Machine-learning estimates, not calculations

We ran surrogate r2SCAN+rVV10 on a WSi<sub>2</sub>(001)/Pd<sub>3</sub>Sn(100) stack and found that its ideal work of separation is 4.32 J m-2.

When a Ti<sub>2</sub>GaN(0001)/tetragonal MoO<sub>2</sub>(001) stack is calculated with surrogate r2SCAN+rVV10, the ideal work of separation is 3.92 J m-2.